To the reader: each result here is what a machine-learned model estimates the named functional would give, not a calculation or measurement. Some random noise has been added.

When a defect pair in litharge-type SnO with W at an interstitial site next to S occupying one O site is treated with ML-HSE06, the neutral complex binding energy is -0.7 eV.
When a pair of adjacent defects in GeO2 (P42/mnm) comprising Al at a site normally held by Ge and one Ag atom in an interstitial position is treated with ML-HSE06, the neutral-pair binding energy (positive when the pair is more stable than its separate neutral parts) is 3.24 eV.
The ML-HSE06 number for the interstitial trapping energy (energy before capture minus energy after, neutral charge states throughout) of silicon containing one Li atom in an interstitial position attached to a vacancy whose nearest neighbours include three N is 2.46 eV.
In this work, the segregation energy (final minus initial energy as the dopant leaves the semiconductor interior for the best interface site) for an extra Pd atom between lattice sites placed at the TaSi2 (CrSi2 type)-on-Ge(111) interface (remark: an idealized interface) at the ML-r2SCAN level is -1.83 eV.
Entry for the RhSi (FeSi type)/SiGe(001) heterointerface hosting As substituting for Si (remark: an idealized interface): ML-r2SCAN segregation energy = -0.6 eV.
The ML-HSE06 value of the neutral complex binding energy for one W atom in place of a host Be atom and substitutional Cd on the Be site on neighbouring sites in BeO is about 0.7 eV.
ML-r2SCAN predicts the segregation energy for a single Ti interstitial at the interface between Pd (fcc) and Si(110) (remark: an idealized interface) to be about -1.5 eV.
Entry for the RuAl(110)/β-YF3-type YF3(001) junction incorporating C at a coverage of 0.57 ML (remark: this method failed a lab check: a work of adhesion's change between two substrates): ML-r2SCAN+rVV10 relaxed adhesion energy (work per area to split the interface, minimized over which surface keeps the impurity) = about 0.8 J/m².
We consider a defect pair in SiGe with Sb on the Ge sublattice next to the Ta_i defect, for which the ML-HSE06 neutral-pair binding energy (positive when the pair is more stable than its separate neutral parts) is 0.2 eV.
Note that the ML-r2SCAN relaxed work of separation for a layer of Ni(111) on a substrate of HfO2(001) (baddeleyite structure) with 13.9 F atoms per square nanometre sandwiched between them (remark: not checked against measurements) is about 1.06 J/m2.
Method: ML-HSE06; property: pair stabilization energy (energy saved by combining two neutral defects into a neutral complex); structure: the 1NN complex of Pt at a site normally held by Si with a single Bi atom replacing Ge in SiGe (F-43m); value: about 1.5 eV.
Within ML-HSE06, the association energy (energy released on pairing, with all species neutral) for H at an interstitial site paired with F occupying one Ge site at nearest-neighbour distance in SiGe (F-43m) comes to 2.3 eV.
When the CuAu(101)-on-SiC(10-10) (4H structure) interface carrying 1.1e15 atoms/cm² of H (remark: not checked against measurements) is treated with ML-r2SCAN, the relaxed work of separation is about 0.0 J/m².
